hexagonal Ca5(VO4)3F in P63/m, hexagonal
functional: ML-HSE
estimated band gap: 5.6 eV

NiAl(110)/InN(11-20) Schottky contact
functional: ML-r²SCAN+rVV10 with HSE06 band edges
remark: this method failed a lab check
electron barrier: -0.8 eV